Estimated by a model fitted to DFT

Q: What does surrogate HSE06 give for substitutional Na on the Si site immediately neighbouring the Al-on-Hf substitution in hafnon (HfSiO4)?
A: The E_B (neutral) is 2.23 eV.

Task: estimate the ML-estimated HSE06 result for Cu at an interstitial site paired with N at an interstitial site at nearest-neighbour distance in C (Fd-3m).
Answer: charge-conserving binding energy for Cu_i(+1) + N_i(0) → Cu_i–N_i(+1) 1.58 eV